Calculated results with some random noise added

[approximate r2SCAN] Cu2O, Ag atom at an interstitial site, q = +1, cuprite (remark: The lowest form's or the saddle's largest moves, in the smaller cell and then in HSE06, add up to over 0.8 Å, so HSE06's value is less sure): migration energy (in all three dimensions) = 0.3 eV